Estimates from a network trained on simulations for possibly hypothetical materials

ML-r2SCAN run on Cr3Ge (space group Pm-3n), Ge and Cr on each other's sites, charge: 0 finished: close anti-site pair energy = 2.09 eV
ML-r²SCAN+rVV10 run on amorphous Y69Ta31 oxide (remark: a learned potential made the glass) finished: E_form = -3.63 eV atom⁻¹
ML-r2SCAN run on BaSrNi4O8 (space group Pmmm) finished: mean κ_lat at room temperature with no phonon–isotope scattering (r2SCAN phonon BTE) = 6.4 W m⁻¹ K⁻¹
ML-r²SCAN+rVV10 run on K3Mo2Br9 (space group P63/m) finished: electron band mass = 2.64 mₑ